Sr2AsO4 [Cmce], (010) surface; ML-r²SCAN; surface energy per unit area 0.44 J/m^2
Rb₂HgI₂Br₂ [#11], (010) slab; ML-r²SCAN+rVV10; surface energy per unit area 0.17 J/m^2
Mg₂AlInTe₂S₃ [#147], (011̄2) slab; ML-r²SCAN+rVV10; surface energy per unit area 0.46 J/m^2
BaCaPb [#62], (001) slab; ML-r²SCAN; surface energy per unit area 0.58 J/m^2
In₂Te₆Pd₃ [#148], (011̄2) slab; ML-r²SCAN; surface energy per unit area 0.32 J/m^2
Ti₂Ag [#164], (101̄0) slab; ML-r²SCAN; surface energy per unit area 1.89 J/m^2
Na₂Cu₂ThS₄ [#12], (001) slab; ML-r²SCAN; surface energy per unit area 0.29 J/m^2
GaSiAs [#31], (010) slab; ML-r²SCAN+rVV10; surface energy per unit area 0.80 J/m^2